Estimates for ideal, clean interfaces

crystal; functional; remark; work of separation W_sep [J m⁻²]
magnesium diboride (0001) [P6/mmm]/platinum silicide (011) [Pnma] stack; ML-r2SCAN+rVV10; -; 2.82
thorium monotelluride (111) [Pm-3m]/Gd2BiO2(001) [I4/mmm] stack; ML-r2SCAN+rVV10; -; 2.43
cadmium telluride (110) [F-43m]/Na2HgO2(001) [I4/mmm] stack; ML-r2SCAN+rVV10; -; 0.17
technetium(10-10) [P6_3/mmc]/SrCaSi(001) [Pnma] stack; ML-r2SCAN+rVV10; this method failed a lab check: work of separation; 2.39
Ba2ZnN2(101) [I4/mmm]/Ag2GeS3(100) [Cmc2_1] stack; ML-r2SCAN+rVV10; -; 0.96
niobium monoxide (100) [Pm-3m]/tantalum disilicide (0001) [P6_422] stack; ML-r2SCAN+rVV10; -; 4.23
vanadium dihydride (111) [Fm-3m]/cobalt(10-11) [P6_3/mmc] stack; ML-r2SCAN+rVV10; -; 3.62
scandium diboride (11-20) [P6/mmm]/SmRh(110) [Pm-3m] stack; ML-r2SCAN+rVV10; -; 3.06
P212121 As2O5(100) on Fd-3m ZnGa2O4(100); ML-r2SCAN+rVV10; -; 1.73
Fm-3m LaH2(110) on I-42d CaGeN2(001); ML-r2SCAN+rVV10; this method failed a lab check: work of separation; 2.42
Gd2BiO2(103) [I4/mmm]/KLaO2(10-14) [R-3m] stack; ML-r2SCAN+rVV10; this method failed a lab check: work of separation; 0.92
I4/m Nb5Se4(110) on Fm-3m Cu(100); ML-r2SCAN+rVV10; -; 1.59
ErMg(100) [Pm-3m]/erbium arsenide (100) [Fm-3m] stack; ML-r2SCAN+rVV10; -; 1.98
palladium silicide (11-21) [P-62m]/niobium(111) [Im-3m] stack; ML-r2SCAN+rVV10; -; 3.84
Ca2Pt3O8(0001) [R-3m]/nickel chloride (0001) [R-3m] stack; ML-r2SCAN+rVV10; -; 0.53
iron(111) [Im-3m]/aluminum(110) [Fm-3m] stack; ML-r2SCAN+rVV10; -; 4.07